Values estimated by a neural network for real and hypothetical materials (not calculations):

C12H24HgI2O6 (C2/m) by ML-hybrid DFT (HSE06) => estimated energy gap 4.07 eV